Crystal	Theory	Remark	Electron barrier [eV]
Fm-3m Ag(100) on P4/mmm TlAlF4(001)	ML-r²SCAN+rVV10 with HSE06 band edges	this method failed a lab check	1.97